All values below are estimates from a machine-learned model of what the named method would give, not calculations or measurements. Some random noise has been added.

The table lists the estimated hybrid DFT (HSE06) interstitial detachment energy (cost of moving the added interstitial far from the cluster, all species neutral) for an interstitial copper atom trapped by a vacancy with one S on neighbouring lattice sites in germanium as 3.3 eV.
In estimated hybrid DFT (HSE06), the complex binding energy for neutral defects (energy cost of separating the pair) associated with a nearest-neighbor B_Si–Sc_i pair in zinc-blende Si0.5Ge0.5 (alloy in an ordered configuration) is about 1.5 eV.
Result for interstitial Fe next to interstitial Mo in diamond cubic Si (Fd-3m), estimated hybrid DFT (HSE06) level, binding energy (neutral pair from neutral constituents, energy cost of separating the pair): about 1.1 eV.
[estimated hybrid DFT (HSE06)] The Eb (energy cost of separating the pair) for neutral defects for a N–Hf defect pair (N_Ge–Hfᵢ) in zinc-blende Si₀.₅Ge₀.₅ (F4̄3m, ordered alloy phase) is about 3.1 eV.
According to estimated hybrid DFT (HSE06), the pairing energy (positive if bound) for neutral defects for an In-on-Ge substitution next to a Sc-on-Ge substitution in zinc-blende SiGe (atomically ordered alloy) equals 0.8 eV.
If estimated hybrid DFT (HSE06) is used for the Cl–Ga complex (Cl(i)–Ga(Si)) in diamond cubic elemental silicon, the resulting E_bind for neutral pair from neutral constituents (positive means attraction) is about 0.86 eV.
This section concerns an interstitial sulfur atom trapped by the dopant-decorated vacancy In4V in diamond-cubic germanium (Fd-3m, #227), whose trap binding energy (last interstitial only, all species neutral, positive if trapped) in estimated hybrid DFT (HSE06) is about 3.77 eV.
For a system consisting of a F_Si-Sc_Si pair in silicon, the estimated hybrid DFT (HSE06) complex binding energy (positive = bound) for neutral defects is 3.6 eV.
Turning to the complex formed when an interstitial zirconium atom joins a dopant-vacancy complex of composition Mg2V in Si, the estimated hybrid DFT (HSE06) interstitial detachment energy (cost of moving the added interstitial far from the cluster, all species neutral) amounts to 1.89 eV.
For a system consisting of a complex of one vacancy and one Si on adjoining lattice sites in diamond-cubic Ge (Fd$\bar{3}$m) after capturing an interstitial platinum atom (remark: all defects neutral), the estimated hybrid DFT (HSE06) interstitial-to-cluster binding energy is 4.5 eV.
[estimated hybrid DFT (HSE06)] The interstitial trapping energy (energy before capture minus energy after, neutral charge states throughout) for interstitial copper bound to a vacancy decorated with two S on adjacent substitutional sites in α-Ge is 2.5 eV.
The value we adopt for the estimated hybrid DFT (HSE06) binding energy for neutral pair from neutral constituents (> 0 is attractive) of a defect pair of Au at a substitutional site and Se at a substitutional site in Si is 2.0 eV.
Our estimated hybrid DFT (HSE06) estimate of the association energy for neutral defects (positive means attraction) for a Se-on-Ge substitution neighboring the F interstitial in zinc-blende Si₀.₅Ge₀.₅ (F-43m, no. 216, alloy in an ordered configuration) is about 1.85 eV.
